Calculated results with some random noise added

approximate r2SCAN gives Ta_{i} migration in monoclinic ZrO2 (+5 charge state) (remark: The lowest form's or the saddle's largest moves, in the smaller cell and then in HSE06, add up to over 0.8 Å, so HSE06's value is less sure) a migration barrier along [1 0 1] of 1.81 eV.